ML estimates for known or invented materials (not calculations).

La-Si-Ti-O glass (cation ratio La:Si:Ti = 53:36:11) | ML-r²SCAN with HSE06's shift (remark: a learned potential made the glass; this method failed a lab check) | estimated Tauc gap: 4.82 eV
Fm-3m Co2FeAl(111) on P42/nmc HfO2(001), fit 3 | ML-r²SCAN+rVV10 with HSE06 band edges (remark: this method failed a lab check) | electron barrier: 1.71 eV
Ga2Cu3Ac [P6/mmm, #191] | ML-r²SCAN | phonon-limited resistivity at 300 K: 21.1 μΩ cm
Zn3Li2Cs2Se5(001) surface [I-4, #82] | ML-r²SCAN | ionization energy: 2.56 eV
HgCd4O5 [I4, #79] | ML-r²SCAN | bulk modulus: 136 GPa
Rb3Si2AgPb2 [R-3m, #166] | ML-r²SCAN | electronic permittivity: 9.6
Mo3TiN4 [Pm-3m], N migration by the vacancy mechanism, path: the easiest | ML-r²SCAN on a learned potential's paths | migration barrier: 1.63 eV
ZnTbCsSe3 [Cmcm, #63], Nb_Tb | ML-r²SCAN+rVV10 with HSE06 band edges (remark: further charges may be stable; 4f levels left out) | transition level above valence band (0/-1): 2.45 eV
Pnma SnS(100) on P-43m Cu3TaS4(110) | ML-r²SCAN+rVV10 (remark: this method failed a lab check) | work of separation: 0.60 J/m²
Bi3In12Sb [P4/mmm, #123] | ML-r²SCAN+rVV10 | plasma frequency: 6.93 eV
Bi3EuLi3Sr4Sb3 [C2/m, #12] | ML-r²SCAN+rVV10 | shear modulus: 24.7 GPa
Os4ScB4(001) surface [P42/n, #86] | ML-r²SCAN | surface energy: 2.67 J/m2